These calculated values have been blurred a little, so none is exact.

Approximate DFT (r2SCAN) | Br in an interfacial interstitial site of the Ge-on-Si(001) heterostructure (0.84×10¹⁴/cm²) | segregation energy from bulk Ge | 0.03 eV
The entry for a vacancy–Li defect pair (V(O)–Li(Zn)) in ZnO (zinc oxide) records the approximate DFT (r2SCAN) lowest energy found at a separation of 3.79 Å relative to the nearest-neighbor pair (charge state +1) as about 0.5 eV.
The table lists the approximate DFT (r2SCAN) grain boundary segregation energy per defect for a Σ9(221) grain boundary in Cu with substitutional S at the tight site as about -0.95 eV.
Property: metastable double donor level (2+/+) above Ev; system: a vacancy–Si defect pair (V(As)–Si(Al)) in AlAs (aluminum arsenide) (remark: Si_Al–v_As can rearrange into a lower defect); approximate hybrid DFT (HSE06) value: 1.07 eV.
Using approximate DFT (r2SCAN), we find that the partitioning energy (bulk Si₀.₇₅Ge₀.₂₅ minus bulk Si) for C substituting for Ge or Si at the Si₀.₇₅Ge₀.₂₅/Si(110) heterointerface (1.19×10¹⁴/cm²) (remark: the alloy is an ordered stand-in) is about 0.0 eV.
Question: For nitrogen occupying the arsenic site at the boundary between the In₀.₅Al₀.₅As layer and the underlying In₀.₅Ga₀.₅As(001) (1.44×10¹⁴/cm²), what is the energy at the As site in bulk In₀.₅Al₀.₅As relative to the main interface site in approximate hybrid DFT (HSE06)? Answer: 0.02 eV.
For reference, the approximate hybrid DFT (HSE06) transition level (3+/+) below Ec for a vacancy–N defect pair (V(As)–N(As)) in GaAs (gallium arsenide) (remark: N_As–v_As can rearrange into a lower defect) is about 1.48 eV.
We report the approximate hybrid DFT (HSE06) ΔEm for 3D migration for migration of the As interstitial in corundum alumina (R-3c, charge state +5) (remark: r2SCAN's barrier changed by +0.56 eV from the smaller supercell to the larger, so it may not be converged in the cell's size) as about 3.76 eV.
What does approximate hybrid DFT (HSE06) give for the transition level (3+/+) below Ec of an As vacancy (V(As)) in AlAs (aluminum arsenide)? 1.7 eV.
In the case of Cu as an interstitial at the interface of In0.5Ga0.5P on GaAs(001) (0.78×10¹⁴ per cm²), the energy of segregation to the interface from within GaAs from approximate DFT (r2SCAN) is about -0.21 eV.
Based on approximate HSE06 + spin-orbit coupling, the E_seg relative to the bulk for Al for Si in plane 2 (site 3, with 4 Si as neighbours) at a contact of amorphous Ni0.50Si0.50 on Si, sample 4 is estimated at -0.3 eV.
Checked the approximate r²SCAN+rVV10 ideal work of separation (W_sep) for CaGeN₂(101) grown on SrGa₄O₇(100) and got about 3.00 J m⁻².
